According to ML-r²SCAN+rVV10, C₁₅H₂₀N₂O₂ (space group C2) has an effective mass of electrons of 6.2 mₑ.